Predictions of a model fitted to DFT for possibly hypothetical materials (not simulated directly):

Formula & Space group & Method & IP [eV] \\
\hline
(010) orthorhombic NbW$_2$Se$_5$Cl surface & Pmmn & ML-r2SCAN & 5.33 \\